# Predictions of a model fitted to DFT for known or invented materials (not calculations)

Crystal & Space group & Method & Universal anisotropy index A^U \\
\hline
Sc₆P₃TeS₂ & C2/m & ML-DFT-r2SCAN & 0.4 \\